However they are worded, all statements below give machine-learned estimates of the named method's results, not calculations or measurements. Some random noise has been added.

The neutral-pair binding energy obtained with ML-estimated HSE06 for P occupying one O site as a nearest neighbour of Na at a site normally held by N in orthorhombic Si2N2O is about 1.3 eV.
Entry for a complex of S on the C sublattice and one Sc atom in an interstitial position at nearest-neighbour separation in 3C-SiC: ML-estimated HSE06 pairing energy (isolated neutral defects minus neutral pair, positive if bound) = 0.1 eV.
Entry for the first-neighbour pair formed by Mo at a site normally held by Sn and a vacancy on the Sn sublattice in rutile SnO2: ML-estimated HSE06 pair dissociation energy (energy needed to split the neutral pair into isolated neutral defects) = 3.3 eV.
With the ML-estimated HSE06 functional, the pair binding energy (energy of the isolated neutral defects minus that of the neutral pair) for an added Cu atom on top of the layer and an adsorbed Cl atom side by side in monolayer MoSe2 works out to 3.81 eV.
Our ML-estimated HSE06 estimate of the defect-pair binding energy for substitutional As on the O site and Zn on the Ga sublattice side by side in Ga2O3 (C2/m) (remark: all defects neutral) is 1.15 eV.
In the ML-estimated HSE06 description of Sc occupying one Mo site immediately neighbouring an extra Zr atom between lattice sites in MoS2 (P63/mmc) (remark: all defects neutral), the defect-pair binding energy is 1.82 eV.
When a defect pair in AlN (P63mc) with Co at a site normally held by Al next to Re on the Al sublattice is treated with ML-estimated HSE06, the pair binding energy (neutral charge states, negative if unbound) is about 1.48 eV.
Entry for HfSiO4 with an extra vanadium atom between lattice sites sitting right next to the Sr_Hf substitutional defect: ML-estimated HSE06 neutral-state binding energy = about 7.2 eV.
Result for the nearest-neighbour configuration of the Nb-on-Ti substitution and F occupying one O site in TiO2 (P42/mnm), ML-estimated HSE06 level, pair dissociation energy (energy needed to split the neutral pair into isolated neutral defects): 0.7 eV.
